Learned estimates of DFT results for materials that may not exist (not calculations):

We ran ML-r²SCAN on Nb4TaBa2O9 (P4/mmm) and found that its Drude plasma frequency is 2.97 eV.

When the (01-12) surface of La4Zn3Ga3Fe4 (R-3m) is calculated with ML-r²SCAN, the specific surface energy is 1.09 J m⁻².

We ran ML-r²SCAN on the (112) surface of Rb2BaU2O7 (I4/mmm) and found that its VBM depth below vacuum is 2.78 eV.

We ran ML-r2SCAN+rVV10 on Pb7Eu16SrI48 (R-3m) and found that its valence-band hole effective mass is 46 mₑ.

When UTl3Br6 (P21/c) is calculated with ML-r2SCAN+U+rVV10, the predicted band gap is 2.00 eV.

When largely disordered PbZn/amorphous ZrO2 is calculated with ML-r²SCAN (remark: a learned potential made the glass; this method failed a lab check), the EWF is 3.98 eV.

When CrMn3Cs2F12 (I222) is calculated with ML-HSE, the predicted band gap is 2.47 eV.

When SnLa3Te6 (Cmc21) is calculated with ML-r2SCAN+rVV10, the enthalpy of formation is -1.40 eV per atom.